formula & theory & remark & work of separation per unit area [J/m2] \\
\hline
Fm-3m Cu(100) on P-3m1 Nd2O2Se(01-11) & ML-r2SCAN+rVV10 & this method failed a lab check & 1.15 \\
Pnma Sr3SiO(100) on Cmc21 ZrGeTe4(010) & ML-r2SCAN+rVV10 & this method failed a lab check & 1.08 \\
KZnF₃ (110) [Pm3̄m]/CaZnF₄ (001) [I4₁/a] & ML-r2SCAN+rVV10 & this method failed a lab check & 1.18 \\
NbGe₂ (0001) [P6₂22]/CdSe (0001)A [P6₃mc] & ML-r2SCAN+rVV10 & this method failed a lab check & 1.13 \\
P4/mmm CoPt(101) on Fm-3m Ir(111) & ML-r2SCAN+rVV10 & this method failed a lab check & 4.95 \\
PrCd (111) [Pm3̄m]/Te (101̄0) [P3₁21] & ML-r2SCAN+rVV10 & this method failed a lab check & 2.80 \\
Al₅C₃N (0001) [P6₃/mmc]/BaSrTi₂O₆ (100) [I4mm] [perovskite (110)] & ML-r2SCAN+rVV10 & this method failed a lab check & 1.05 \\
ZnSnAs₂ (101) [I4̄2d]/ZnGeN₂ (100) [Pna2₁] & ML-r2SCAN+rVV10 & this method failed a lab check & 1.32 \\
Pm-3n Nb3Pt(100) on P63mc BeO(10-10) & ML-r2SCAN+rVV10 & this method failed a lab check & 1.48 \\
V₅Si₃ (110) [I4/mcm]/Ag₂SrSnS₄ (001) [I222] & ML-r2SCAN+rVV10 & this method failed a lab check & 2.55 \\
Fm-3m BaO(100) on Pnma BaSi2O5(100) & ML-r2SCAN+rVV10 & this method failed a lab check & 0.64 \\
CdZnTe₂ (100) [P4̄m2] [zincblende (110)]/Co₂AlSi₂ (112̄0) [P3̄m1] & ML-r2SCAN+rVV10 & this method failed a lab check & 1.27 \\
ZrIr₃ (111) [Pm3̄m]/MgSc₂S₄ (100) [Fd3̄m] & ML-r2SCAN+rVV10 & this method failed a lab check & 2.00 \\
Pn-3m Cu2O(110) on Pnma Ba3GeO(010) & ML-r2SCAN+rVV10 & this method failed a lab check & 1.92 \\
ThGe (100) [Fm3̄m]/BaTiO₃ (100) [P4mm] & ML-r2SCAN+rVV10 & this method failed a lab check & 1.75 \\
MgPd (110) [Pm3̄m]/BaPbO₃ (001) [Imma], fit 3 & ML-r2SCAN+rVV10 & this method failed a lab check & 3.17 \\